Estimated by a model fitted to DFT

silicon, O_Si-Na_i pair
functional: ML-estimated HSE06
binding energy associated with O_Si(-1) + Na_i(+1) → O_Si–Na_i(0): 1.33 eV

4H-SiC, P on the C site next to a Fe atom at an interstitial site
functional: estimated HSE06
binding energy evaluated at the valence band's top: -0.88 eV

alpha-quartz SiO2 in P3221, Fe on the Si site paired with Y at a Si site
functional: surrogate HSE06
energy lowering upon pairing, Fe_Si(-1) + Y_Si(-1) → Fe_Si–Y_Si(-2): -0.95 eV

monoclinic Ga2O3, Sc on the Ga sublattice directly beside the Cd_Ga substitutional defect
functional: ML-predicted HSE06
pair binding energy for a Fermi level at the host's own trapped hole's level: 0.07 eV

HfZrO4 in Pc, carbon at a hafnium site next to a manganese atom at an interstitial site, an ordered alloy
functional: surrogate HSE06
association energy for C_Hf(0) + Mn_i(+2) → C_Hf–Mn_i(+2): 2.3 eV

monoclinic HfO2, Br in place of one O atom next to a C atom at an interstitial site
functional: surrogate HSE06
binding energy (positive if they attract) (Br_O(+1) + C_i(0) → Br_O–C_i(+1)): 0.45 eV

theta-Al2O3 in C2/m, N on O's site next to interstitial vanadium (V, which isn't a vacancy)
functional: ML-HSE06 hybrid DFT
binding energy E_b (positive if bound) for N_O^{+1} + vanadium_i^{+2} → (N_O–vanadium_i)^{+3}: -0.55 eV

wurtzite ZnO, Nb at a site normally held by Zn with the Nb_Zn substitutional defect as its nearest neighbour
functional: estimated HSE06
reaction energy gain for Nb_Zn(+1) + Nb_Zn(+2) → Nb_Zn–Nb_Zn(+3): -0.57 eV

hafnon, HfSiO4, vacancy left by a missing Si atom and a single Lu atom replacing Si side by side
functional: ML-predicted HSE06
complex binding energy for total charge 0: 1.68 eV

2H-MoS2, Al_Mo-Ga_Mo pair
functional: surrogate HSE06
pair binding energy at total charge -3: -0.28 eV

wurtzite GaN, La on the Ga sublattice in the first coordination shell of Y substituting for Ga
functional: ML-estimated HSE06
pair binding energy (La_Ga(0) + Y_Ga(0) → La_Ga–Y_Ga(0)): -0.05 eV

monoclinic ZrO2 in P21/c, Ba_Zr substitution paired with an extra, interstitial K atom
functional: estimated HSE06
neutral-state association energy: 3.96 eV